Output of a DFT surrogate for possibly hypothetical materials (not simulated directly).

With ML-r²SCAN with HSE06 band edges, we obtain for a Dy-for-Ag substitution in monoclinic Ag3RbS2 (space group C2/m) (remark: further charges may be stable; 4f levels left out) a (0/+) donor level above the valence band of 1.12 eV.
Calculations on monoclinic LaK2S3 (space group C2/m) with ML-r²SCAN+rVV10 yield a m_e* of 2.70 m_0.
Calculations on monoclinic Sc6SbSe3 (space group P21/m) with ML-r2SCAN yield a shear modulus μ of 35.7 GPa.
Calculations on a (001)-oriented orthorhombic FeCsBr4 surface (space group Pnma) with ML-r²SCAN+U+rVV10 yield a surface energy per unit area of 0.14 J/m2.